Predictions of a model fitted to DFT for possibly hypothetical materials

ML-HSE06 run on SSe7Zn8 (F-43m), N-for-S substitution (remark: further charges may be stable) finished: (-/0) thermodynamic transition level above the valence band edge = 0.09 eV
ML-r2SCAN with HSE06 band edges run on KIO4 (potassium periodate) (I4_1/a), C-for-O substitution (remark: further charges may be stable) finished: (-/0) thermodynamic transition level above the valence band edge = 3.73 eV
ML-HSE06 run on Cu2S3SiTeZn (Cm), Ti-for-Si substitution (remark: further charges may be stable) finished: (-/0) thermodynamic transition level above the valence band edge = 1.13 eV
ML-HSE06 run on PrS6Tm3 (P2_1/m), H interstitial defect (remark: further charges may be stable; 4f levels left out) finished: (-/0) thermodynamic transition level above the valence band edge = 1.66 eV
ML-HSE06 run on AgInO2 (silver indium oxide) (R-3m), N-for-O substitution (remark: further charges may be stable) finished: (-/0) thermodynamic transition level above the valence band edge = 0.83 eV
ML-r2SCAN+rVV10 with HSE06 band edges run on CaCdTe2 (Cm), Li-for-Ca substitution (remark: further charges may be stable) finished: (-/0) thermodynamic transition level above the valence band edge = 0.38 eV
ML-DD-RSH-CAM run on GeO2 (germanium oxide) (P3_121), Ag-for-Ge substitution (remark: further charges may be stable) finished: (-/0) thermodynamic transition level above the valence band edge = 4.07 eV
ML-r2SCAN with HSE06 band edges run on SrZn2Si2O7 (Pmn21), Li on Sr's site (remark: further charges may be stable) finished: (-/0) thermodynamic transition level above the valence band edge = 1.57 eV
ML-HSE06 run on ZrCoBi (F-43m), Si on Bi's site (remark: further charges may be stable) finished: (-/0) thermodynamic transition level above the valence band edge = 0.09 eV
ML-r2SCAN with HSE06 band edges run on BCuSe2 (Pna2_1), N-for-Se substitution (remark: further charges may be stable) finished: (-/0) thermodynamic transition level above the valence band edge = 0.06 eV
ML-DD-RSH-CAM run on Au2Se3 (gold(III) selenide) (Fdd2), N-for-Se substitution (remark: further charges may be stable) finished: (-/0) thermodynamic transition level above the valence band edge = 0.82 eV
ML-r2SCAN with HSE06 band edges run on N12P6SZn4 (I-43m), O-for-S substitution (remark: further charges may be stable) finished: (-/0) thermodynamic transition level above the valence band edge = 4.85 eV
ML-r2SCAN with HSE06 band edges run on MgS6V2 (C2/m), Si-for-vanadium substitution (remark: further charges may be stable) finished: (-/0) thermodynamic transition level above the valence band edge = 0.40 eV
ML-HSE06 run on BiInSe3 (R3m), N on Se's site (remark: further charges may be stable) finished: (-/0) thermodynamic transition level above the valence band edge = 0.03 eV
ML-r2SCAN with HSE06 band edges run on Y2SiO5 (yttrium monosilicate) (C2/c), Zr-for-Y substitution (remark: further charges may be stable) finished: (-/0) thermodynamic transition level above the valence band edge = 6.15 eV
ML-r2SCAN+rVV10 with HSE06 band edges run on CuGdKTbTe4 (P1), Tb monovacancy (remark: further charges may be stable; 4f levels left out) finished: (-/0) thermodynamic transition level above the valence band edge = 0.13 eV